crystal & symmetry & method & energy at which direct absorption first reaches 10 per micrometre [eV] \\
\hline
Br7CaNaTh & Amm2, no. 38 & ML-r²SCAN+rVV10 shifted to the HSE06 gap & 5.1 \\
Br2Li5N & Immm, no. 71 & ML-r²SCAN shifted to the HSE06 gap & 4.5 \\
Cs10Si4Te3 & R3m, no. 160 & ML-r²SCAN shifted to the HSE06 gap & 2.4 \\
KAsClF3 & P63mc & ML-r²SCAN shifted to the HSE06 gap & 6.1 \\
Na2Li2SrBi2 & R-3m & ML-r²SCAN+rVV10 shifted to the HSE06 gap & 2.0 \\
V2W4O17 & P2/m & ML-r²SCAN shifted to the HSE06 gap & 3.4 \\
F6HfMg & R-3, no. 148 & ML-r²SCAN shifted to the HSE06 gap & 9.9 \\
AlBaLaO4 & Cm, no. 8 & ML-r²SCAN shifted to the HSE06 gap & 6.1 \\
AsBrO2Si & P21/m, no. 11 & ML-r²SCAN+U shifted to the HSE06 gap & 5.0 \\
NbAg4PtCl7F6 & P4/mmm & ML-r²SCAN shifted to the HSE06 gap & 2.9 \\
BeCa7Ge16O40 & Cm, no. 8 & ML-r²SCAN shifted to the HSE06 gap + spin-orbit coupling & 5.9 \\
CuF4Fr & I4/mcm, no. 140 & ML-r²SCAN shifted to the HSE06 gap & 4.8 \\